Note: every value here is a machine-learned estimate of the named method's result; none was calculated or measured. Some random noise has been added.

At the ML-predicted r2SCAN+rVV10 level, the relaxed film-substrate work of separation for Cu(001) on TaN-terminated Ta2N(-12-11) with 1/2 ML of chlorine where the two meet (remark: this method has passed no lab check, and failed one on pairs that react) is 0.4 J m⁻².
Modelling the defect in diamond cubic Si (Fd-3m) made by adding a single vanadium interstitial to a vacancy decorated with one C on adjacent substitutional sites with ML-predicted HSE06 hybrid DFT, one finds that the neutral-interstitial binding energy is 3.92 eV.
In this work, the relaxed separation energy per unit area for the CuPd(110)/YVO4(100) interface with an amount of carbon equivalent to 1/4 ML (remark: not checked against measurements) at the ML-predicted r2SCAN meta-GGA level is about 0.4 J m⁻².
In the ML-predicted r2SCAN meta-GGA description of an interstitial carbon atom at the interface that SiGe(110) forms with Gd3Si5 (remark: an idealized interface), the bulk-to-interface segregation energy is about -3.42 eV.
The ML-predicted r2SCAN meta-GGA relaxed work of separation for CuAu(101) on MoO2(-101) with carbon impurities at 6.5e14 cm⁻² where the two meet (remark: not checked against measurements) is 0.44 J m⁻².
For a system consisting of germanium on the Si sublattice where Ga meets Si(100) (remark: an idealized interface), the ML-predicted r2SCAN meta-GGA segregation energy (dopant energy at the best interface site minus that inside the semiconductor) is -0.5 eV.
For one vanadium atom adsorbed on the sheet and antimony occupying one Te site side by side in MoTe2 monolayer, the ML-predicted HSE06 hybrid DFT binding energy (cost of moving the two defects far apart, all species neutral) is 1.2 eV.
The value we adopt for the ML-predicted HSE06 hybrid DFT attachment energy (one extra neutral interstitial joining a neutral cluster, positive if bound) of aluminum at an interstitial site bound to a monovacancy with three Se substituted in its first shell in Si-I is 2.3 eV.
Next is a pair made of interstitial Ru and a substitutional Pd atom in α-germanium, where ML-predicted HSE06 hybrid DFT puts the binding energy (positive if they attract) (between neutral defects) at about 1.8 eV.
We report the ML-predicted r2SCAN meta-GGA relaxed work of separation (cost per unit area of detaching the film, with the impurity on the more favourable face) for an overlayer of CuPd(110) on bixbyite-structured In2O3(110) with chromium at 0.33 monolayer coverage at the buried interface (remark: not checked against measurements) as 2.3 J m⁻².
